Machine-learning estimates, not calculations

compound  theory  remark  work of separation [J/m2]
Ca(001) on NaF(110) (rock salt structure)  estimated r2SCAN+rVV10  this method failed a lab check: a work of adhesion's change between two substrates  0.7
R-3 Pd20Te7(11-20) on Pm-3m ScPt3(100)  estimated r2SCAN+rVV10  -  3.1
Pm3̄m CuAu₃(100) on F4̄3m SiC(100)  estimated r2SCAN+rVV10  this method failed a lab check: work of separation  4
Im3̄m Na(110) on Fm3̄m TaC(100)  estimated r2SCAN+rVV10  -  1
Fm3̄m ThGe(100) on P4₂/mnm GeO₂(100)  estimated r2SCAN+rVV10  this method failed a lab check: work of separation  2
P4₂/n Zr₃Si(110) on P4/mmm CoPt(100)  estimated r2SCAN+rVV10  -  5.2
Fm3̄m Co₂MnSi(111) on I4̄2d MgSiAs₂(110)  estimated r2SCAN+rVV10  this method failed a lab check: work of separation  2.8
Fm3̄m VH₂(110) on I4̄2d CuInS₂(101)  estimated r2SCAN+rVV10  this method failed a lab check: work of separation  1.3
Fm3̄m Au(100) on R3̄m Ba₃Nb₂O₈(011̄2)  estimated r2SCAN+rVV10  this method failed a lab check: work of separation  0.5
Fm3̄m Co₂FeAl(111) on R3̄m RbSmO₂(0001)  estimated r2SCAN+rVV10  this method failed a lab check: work of separation  0.5
P6/mmm YCu5(0001) on I-42m Cu2HgSiTe4(110)  estimated r2SCAN+rVV10  this method failed a lab check: work of separation  1.9
P6₃/mcm Ti₅Si₃(101̄0) on I4₁md TaP(103)  estimated r2SCAN+rVV10  -  3.8
P6₃mc CdS(112̄0) on C2/m In₂Ge₂O₇(010)  estimated r2SCAN+rVV10  -  0.9
P6₃/mmc Be(0001) on P6₃/m Nb₃Se₄(101̄0)  estimated r2SCAN+rVV10  -  1.5
Ir(111) on CaMoO₄(112) (scheelite structure)  estimated r2SCAN+rVV10  this method failed a lab check: a work of adhesion's change between two substrates  0.9
F-43m NiMnSb(111) on Fm-3m Cu(100)  estimated r2SCAN+rVV10  -  2.8
P3̄m1 Co₂AlSi₂(0001) on P6̄m2 MoC(101̄0)  estimated r2SCAN+rVV10  -  3.5
Fm3̄m Ir(111) on I4̄3d Y₂C₃(110)  estimated r2SCAN+rVV10  -  3.5
R3m NiS(112̄0) on Fm3̄m Pb(100)  estimated r2SCAN+rVV10  -  1
P4/mmm BaNb₄O₆(001) on I4/m Hf₅Te₄(110)  estimated r2SCAN+rVV10  -  1.1
I4/mcm CuAl₂(211) on Fm3̄m SrS(100)  estimated r2SCAN+rVV10  this method failed a lab check: work of separation  0.9
P6₃/mmc Tl(101̄0) on Pnma Ca₃SiO(110)  estimated r2SCAN+rVV10  this method failed a lab check: work of separation  0.9
P63/mmc PtSn(10-11) on Im-3m Nb(100)  estimated r2SCAN+rVV10  -  4
P6/mmm SrPd₅(101̄0) on P3̄m1 Sb₂Te(0001)  estimated r2SCAN+rVV10  -  2.5